Estimated by a model fitted to DFT

SrNbO3(010) deposited on RuO2(101) by ML-r2SCAN+rVV10 -> work of separation 2.99 J/m²
SmRh(100) deposited on SrTiO3(100) by ML-r2SCAN+rVV10 (remark: this method failed a lab check: work of separation) -> work of separation 2.67 J/m²
Pt2B(0001) deposited on AgGaS2(103) by ML-r2SCAN+rVV10 (remark: this method failed a lab check: work of separation) -> work of separation 1.77 J/m²
P4/mmm CoPt(101) on P6/mmm VB2(10-12) by ML-r2SCAN+rVV10 -> work of separation 3.96 J/m²
P42/mnm TiO2(100) on P-3m1 SrMg2N2(10-11) by ML-r2SCAN+rVV10 -> work of separation 0.9 J/m²
Ir(100) deposited on bcc W(110) by ML-r2SCAN+rVV10 -> work of separation 7.22 J/m²
R-3m Sb2Te3(0001) on P63/mmc K3P(10-10) by ML-r2SCAN+rVV10 -> work of separation 0.45 J/m²
CuZn(110) coating on CdF2(110) by ML-r2SCAN+rVV10 (remark: this method failed a lab check: a work of adhesion's change between two substrates) -> work of separation 1.13 J/m²
Mg(10-10) deposited on Pt2Si3(0001) by ML-r2SCAN+rVV10 -> work of separation 2.32 J/m²
TiGa3(112) deposited on ferroelectric orthorhombic ZrO2(110) by ML-r2SCAN+rVV10 (remark: this method failed a lab check: work of separation) -> work of separation 1.54 J/m²
P4/mmm TaRu(101) on P42/mnm MoO2(101) by ML-r2SCAN+rVV10 -> work of separation 3.2 J/m²
I4/m Hf5Te4(110) on P63/mmc NbSe2(0001) by ML-r2SCAN+rVV10 -> work of separation 0.97 J/m²
Pb(100) deposited on Bi2O3(10-1) by ML-r2SCAN+rVV10 (remark: this method failed a lab check: work of separation) -> work of separation 0.38 J/m²
I4/mmm TaNi2(001) on Fm-3m Ni(110) by ML-r2SCAN+rVV10 -> work of separation 4.29 J/m²
Cu(111) coating on Al-ended Ti3AlC2(0001) by ML-r2SCAN+rVV10 (remark: this method has passed no lab check, and failed one on pairs that react) -> work of separation 3.21 J/m²
SrPd5(10-10) deposited on BeAl2O4(100) by ML-r2SCAN+rVV10 (remark: this method failed a lab check: work of separation) -> work of separation 2.18 J/m²
YPd3(110) deposited on HfH2(112) by ML-r2SCAN+rVV10 -> work of separation 3.07 J/m²
ZrSiS(001) deposited on PdCoO2(0001) by ML-r2SCAN+rVV10 -> work of separation 2.86 J/m²
InF3(01-12) deposited on Sr3As4(010) by ML-r2SCAN+rVV10 -> work of separation 1.49 J/m²
trigonal Si3N4(10-10) deposited on Cu3NbS4(110) by ML-r2SCAN+rVV10 -> work of separation 1.69 J/m²
P42/mnm IrO2(100) on P4/mmm CuAu(110) by ML-r2SCAN+rVV10 -> work of separation 2.07 J/m²
R-3m SrSn2As2(0001) on Cmcm ZrSi2(021) by ML-r2SCAN+rVV10 -> work of separation 0.91 J/m²
Pb(111) coating on Pd-ended PdCoO2(0001) by ML-r2SCAN+rVV10 (remark: this method has passed no lab check, and failed one on pairs that react) -> work of separation 3.32 J/m²
Al(111) deposited on Ca2Sn(100) by ML-r2SCAN+rVV10 (remark: this method failed a lab check: work of separation) -> work of separation 1.06 J/m²
Pnnm PtGe2(101) on P-3m1 Sc2C(01-11) by ML-r2SCAN+rVV10 -> work of separation 2.73 J/m²
P21/m TaSe3(001) on Pm-3m CsPbF3(100) by ML-r2SCAN+rVV10 (remark: this method failed a lab check: work of separation) -> work of separation 0.43 J/m²
FeSn(20-21) deposited on TiB2(0001) by ML-r2SCAN+rVV10 -> work of separation 3.64 J/m²
Pm-3m TbHg(110) on P6/mmm LaGa2(10-12) by ML-r2SCAN+rVV10 -> work of separation 1.95 J/m²
FeCo(110) deposited on AlGaAs2(100) [zincblende (110)] by ML-r2SCAN+rVV10 (remark: this method failed a lab check: work of separation) -> work of separation 2.46 J/m²
TiAl3(112) deposited on NbIr(101) by ML-r2SCAN+rVV10 -> work of separation 4.33 J/m²
NaI(100) deposited on ferroelectric orthorhombic HfO2(100) by ML-r2SCAN+rVV10 -> work of separation 0.39 J/m²
Bi2Te3(0001) deposited on SrTiO3(110) by ML-r2SCAN+rVV10 -> work of separation 0.3 J/m²